Estimated by a model fitted to DFT

Q: What does ML-predicted r2SCAN+rVV10 give for the Fe(110) [Im-3m]/PtF4(010) [Fdd2] interface (remark: this method failed a lab check: work of separation)?
A: The work of separation is 3.1 J/m².

Task: estimate the ML-predicted r2SCAN+rVV10 result for the Ti6Ge5(010) [Ibam]/Ir(100) [Fm-3m] interface.
Answer: work of separation 5.2 J/m²

Task: estimate the ML-predicted r2SCAN+rVV10 result for the Cr2O3(01-12) [R-3c]/Sr3V2O8(0001) [R-3m] interface.
Answer: work of separation 1.2 J/m²

Q: What does ML-predicted r2SCAN+rVV10 give for Fm-3m Pt(100) on I-42m Cu2CdGeTe4(103) (remark: this method failed a lab check: work of separation)?
A: The work of separation is 2.7 J/m².

Task: estimate the ML-predicted r2SCAN+rVV10 result for the CrB4(001) [Pnnm]/FeCo(110) [Pm-3m] interface.
Answer: work of separation 4.8 J/m²

Task: estimate the ML-predicted r2SCAN+rVV10 result for the CaSO4(100) [Cmcm]/B6P(0001) [R-3m] interface.
Answer: work of separation 0.9 J/m²

Q: What does ML-predicted r2SCAN+rVV10 give for In(101)/SrMoO4(001) (scheelite structure) (remark: this method failed a lab check: a work of adhesion's change between two substrates)?
A: The work of separation is 0.4 J/m².

Task: estimate the ML-predicted r2SCAN+rVV10 result for Fd-3m YIr2(110) on Pm-3n Cr3Si(100).
Answer: work of separation 4.5 J/m²

Task: estimate the ML-predicted r2SCAN+rVV10 result for the HfSiS(001) [P4/nmm]/TeO2(100) [P41212] interface (remark: this method failed a lab check: work of separation).
Answer: work of separation 0.2 J/m²

Q: What does ML-predicted r2SCAN+rVV10 give for the SrTe(100) [Fm-3m]/AuBr(001) [P42/ncm] interface?
A: The work of separation is 0.2 J/m².

Q: What does ML-predicted r2SCAN+rVV10 give for the HfW2(100) [Fd-3m]/AuZn(111) [Pm-3m] interface?
A: The work of separation is 4 J/m².

Q: What does ML-predicted r2SCAN+rVV10 give for the V6Si5(011) [Ibam]/Pd3Te2(010) [Cmcm] interface?
A: The work of separation is 2.7 J/m².

Q: What does ML-predicted r2SCAN+rVV10 give for Fm-3m Co(100) on Ibam Ba2ZnAs2(110) (remark: this method failed a lab check: work of separation)?
A: The work of separation is 1.2 J/m².

Task: estimate the ML-predicted r2SCAN+rVV10 result for the YB12(100) [Fm-3m]/Ta3N5(110) [Cmcm] interface (remark: this method failed a lab check: work of separation).
Answer: work of separation 2.2 J/m²

Q: What does ML-predicted r2SCAN+rVV10 give for the Ti5Si3(10-10) [P63/mcm]/HfO2(210) [Pca21] interface (remark: this method failed a lab check: work of separation)?
A: The work of separation is 2.3 J/m².

Task: estimate the ML-predicted r2SCAN+rVV10 result for I4/mmm Sr4As2O(001) on P2/c MgWO4(110).
Answer: work of separation 1 J/m²